Surrogate-model predictions

1. cubic ZrB$_{12}$ (110) on a rhombohedral Ga$_2$O$_3$ (01$\bar{1}$2) substrate: ML-estimated r2SCAN+rVV10 (remark: this method failed a lab check: work of separation) work of separation per unit area 2.6 J m⁻²
2. hexagonal Tm (0001) on a TaN (10$\bar{1}$1) [P$\bar{6}$2m] substrate: ML-estimated r2SCAN+rVV10 work of separation per unit area 3.8 J m⁻²
3. fcc Ag (110) on a cubic RuSi (110) substrate: ML-estimated r2SCAN+rVV10 (remark: this method failed a lab check: work of separation) work of separation per unit area 2.2 J m⁻²
4. orthorhombic CaAg (111) on an orthorhombic As$_2$SO$_6$ (001) substrate: ML-estimated r2SCAN+rVV10 (remark: this method failed a lab check: work of separation) work of separation per unit area 1 J m⁻²
5. Pm-3m YZn(111) on I4/mmm MoSi2(001): ML-estimated r2SCAN+rVV10 work of separation per unit area 2.9 J m⁻²
6. orthorhombic Y$_3$Ge$_5$ (011) on a cubic KMgF$_3$ (100) substrate: ML-estimated r2SCAN+rVV10 (remark: this method failed a lab check: work of separation) work of separation per unit area 0.9 J m⁻²
7. orthorhombic V$_2$B$_3$ (111) on a rhombohedral Bi$_2$Se$_3$ (0001) substrate: ML-estimated r2SCAN+rVV10 (remark: this method failed a lab check: work of separation) work of separation per unit area 0.7 J m⁻²
8. I-4 Ni3P(100) on P42/mnm RuO2(110): ML-estimated r2SCAN+rVV10 work of separation per unit area 2.4 J m⁻²
9. orthorhombic Cu$_2$GeTe$_3$ (010) on a cubic Rb$_2$Te (110) substrate: ML-estimated r2SCAN+rVV10 (remark: this method failed a lab check: work of separation) work of separation per unit area 0.5 J m⁻²
10. P42/mnm Ti2N(111) on C2/m Zn2V2O7(021): ML-estimated r2SCAN+rVV10 (remark: this method failed a lab check: work of separation) work of separation per unit area 3.6 J m⁻²
11. fluorite CaF$_2$ (110) on a rhombohedral LaAlO$_3$ (01$\bar{1}$2) substrate: ML-estimated r2SCAN+rVV10 work of separation per unit area 1.1 J m⁻²
12. monoclinic Ta$_6$S (001) on an α-GaGeTe (0001) substrate: ML-estimated r2SCAN+rVV10 (remark: this method failed a lab check: work of separation) work of separation per unit area 1.9 J m⁻²